Estimates, from a fitted model

Columns: ML-estimated energy gap [eV]; ML-estimated thermal conductivity κ [W/(cm K)]
Er(YSe2)3 = 1.6 0.0133
ZrAg2Te3 (Cc, no. 9) = 0.40 0.0050
Ag4Mg(TeSe3)2 = 1.1 0.00281
InSb0.27As0.73 = 0.19 0.081
AgCd4As3 = 0.40 0.0138
VAg3Se4 = 1.1 0.0075
BiCuO3Sc = 1.7 0.0202
K2As3O8 = 4.0 0.0308
K1.5Gd4Rb0.5Cu4S9 = 1.9 0.0104
Sr4DyB3O10 = 5.9 0.0150
CsDy2Ag3Te3Se2 = 1.4 0.0051
LiGa0.7In0.3Te2 = 1.8 0.0254
CsYHgSe2.9Te0.1 (Cmcm) = 2.4 0.0052
CsHoSiS3.72Se0.28 = 3.3 0.0087
Cs2SnI5.1Cl0.9 = 1.4 0.00381
Sc5BrO7 = 5.3 0.055
Mg0.2Hg0.8Te = 0.26 0.0092
Cd2HfK2S4 = 2.7 0.0109
KCd4In5S12 = 2.3 0.0169
Zr0.92Ti0.08S2.92 = 1.8 0.0409
OsSi4P4 (P1, no. 1) = 1.8 0.104
SrCu0.5Be0.5TeF (P4/nmm, no. 129) = 2.4 0.0202
PbHfSe3 = 0.9 0.0084
Sr0.3Ca0.3MoPb0.4S1.6O2.4 = 2.3 0.0142
InAs0.33Sb0.67 = 0.11 0.069
Na0.05Li1.95ZnGeS4 = 3.2 0.0388
In4Ga9N13 = 2.3 0.316
Fe(NHfO)2 = 1.7 0.052
Li0.1Ag1.9WSe4 (P-42m, no. 111) = 1.6 0.0130
Cu1.94Ag0.03Zn0.98Ge0.09Si0.93Se4 = 2.1 0.0164
NFeO3 = 2.4 0.054
Ga0.85B0.15N = 3.7 0.141